{"formula": "Bi2ZrO5", "sg": "P1", "xc": "ML-DFT-r2SCAN", "r2SCAN gap without the coupling [eV]": 2.6}
{"formula": "NH4N2SeO2Cl5", "sg": "Pnnm", "xc": "ML-DFT-r2SCAN", "r2SCAN gap without the coupling [eV]": 2.4}
{"formula": "KBaSbO4", "sg": "I4mm", "xc": "ML-DFT-r2SCAN", "r2SCAN gap without the coupling [eV]": 2.8}
{"formula": "LaGaTe3", "sg": "C2/m", "xc": "ML-DFT-r2SCAN", "r2SCAN gap without the coupling [eV]": 0.7}
{"formula": "RbAcTiO4", "sg": "I4mm", "xc": "ML-DFT-r2SCAN", "r2SCAN gap without the coupling [eV]": 2.6}
{"formula": "Cs2RbMgBr5", "sg": "Immm", "xc": "ML-DFT-r2SCAN", "r2SCAN gap without the coupling [eV]": 4.4}
{"formula": "Hf2S5", "sg": "P21/m", "xc": "ML-DFT-r2SCAN", "r2SCAN gap without the coupling [eV]": 1.3}
{"formula": "CsRbP2O6", "sg": "Fdd2", "xc": "ML-DFT-r2SCAN", "r2SCAN gap without the coupling [eV]": 5.7}